compound & space group & system & theory & electron work function [eV] \\
\hline
Ir7Si & P4/mmm & (100) slab & ML-DFT-r2SCAN & 5.21 \\